Learned estimates of DFT results for known or invented materials (not first-principles results).

ML-r2SCAN+rVV10 gives Sc(0001) on a NaF(110) substrate (remark: this method failed a lab check) a work of separation of 1.08 J/m².